Surrogate-model predictions

ML-predicted HSE06 predicts that a complex of a La atom occupying a Ge site and a Ge vacancy in diamond-cubic Ge (space group Fd-3m) has a neutral binding energy of 2.96 eV.
ML-HSE06 predicts that H at an interstitial site immediately neighbouring the Be-on-Si substitution in 3C-SiC (space group F-43m) has a fixed-charge binding energy (q = -1) of 2.84 eV.